Read every value below as a machine-learned estimate of what the stated method would give, not as a calculation or measurement. Some random noise has been added.

In the case of Ti substituting for Ge adjacent to one Sn atom in place of a host Ge atom in Ge (Fd-3m) (remark: all defects neutral), the pairwise binding energy from ML-estimated HSE06 is 0.3 eV.
The neutral-pair binding energy (positive when the pair is more stable than its separate neutral parts) that ML-estimated HSE06 assigns to a defect pair in silicon with Re substituting for Si next to a substitutional Cl atom is 2.2 eV.
The ML-estimated HSE06 pair binding energy (neutral charge states, negative if unbound) for the Sr-on-Ge substitution and a single Sr atom replacing Ge in adjacent positions in the Ge (Fd-3m) lattice is 2.1 eV.
Within ML-estimated HSE06, the pair binding strength (energy by which the neutral pair lies below its separate neutral constituents) for W at an interstitial site and the Pt interstitial on neighbouring sites in Ge comes to 1.19 eV.
In ML-estimated HSE06, the association energy (energy released on pairing, with all species neutral) associated with a single La atom replacing Si with substitutional B as its nearest neighbour in silicon is about 0.97 eV.
Note that the ML-estimated HSE06 complex binding energy (sum of the two neutral formation energies minus that of the neutral pair) for Fe at an interstitial site with a single N atom replacing Si as its nearest neighbour in SiGe, ordered as zinc blende (the real alloy is random) is about 1.5 eV.
